crystal & symmetry & system & method & remark & result \\
\hline
RhAs on GaP(110) & - & - & ML-r2SCAN with HSE06 band edges & this method failed a lab check & Schottky barrier Φ$_n$ 1.30 eV \\
LaNaSnTe3 & P21/m & - & ML-DFT (r2SCAN) & - & effective mass of electrons 0.50 m_e \\
HgGa2Se3 & P21/m & - & ML-DFT (r2SCAN) & - & formation energy per atom -0.55 eV/atom \\
Ti$_3$Y$_2$K$_3$Cs$_3$F$_{24}$ & P1 & - & ML-DFT (r2SCAN) & - & formation energy per atom -3.72 eV/atom \\
Ti5Rh6Cu & Immm & - & ML-DFT (r2SCAN) & - & shear elastic modulus 67 GPa \\
BaMg$_2$O$_3$ & P-3m1 & - & ML-r2SCAN+U & - & effective mass of electrons 0.59 m_e \\
Hg$_3$AgCaNa$_{12}$Sb$_7$ & Pm & vanadium interstitial defect, growth conditions giving the lowest defect formation energy & ML-r2SCAN+rVV10 with HSE06 band edges & further charges may be stable & energy of defect formation with the Fermi level at the gap centre 1.91 eV \\
Sc$_4$Mn$_9$Si$_8$Ir$_3$ & P-3 & - & ML-DFT (r2SCAN) & - & plasma frequency 1.56 eV \\
C$_8$H$_8$Br$_2$O & P321 & - & ML-r2SCAN+rVV10 & - & effective mass of electrons 4.4 m_e \\
W$_5$Si$_3$/Si(001) stack, with interfacial Ir & - & - & ML-r2SCAN with HSE06 band edges & this method failed a lab check & Schottky barrier Φ$_n$ 0.68 eV \\
MoTa$_2$S$_6$ & P6$_3$/mcm & neutral Ta vacancy, tantalum-rich environment & ML-DFT (r2SCAN) & - & E$_f$ 5.90 eV \\
largely disordered PbCu on amorphous Al2O3 with 2 O/nm² between them & - & - & ML-DFT (r2SCAN) & a learned potential made the glass; this method failed a lab check & Φ$_m$,eff 4.57 eV \\